Surrogate-model predictions for possibly hypothetical materials (not calculations).

Crystal  Symmetry  Theory  Result
BeCdGe2P4  I-4  ML-r²SCAN + spin-orbit coupling  Eg (r2SCAN+SOC) 1.24 eV
CrIn8Ni8Sn8Rh7  F-43m  ML-r2SCAN  density of states at the Fermi energy including spin-orbit interaction 0.414 per eV per atom